Estimates from a network trained on simulations

Formula  Space group  Functional  Intrinsic resistivity at 300 K [uOhm cm]
Ag8BaRh3Si2Sn2  R3m, #160  ML-DFT (r2SCAN)  26.5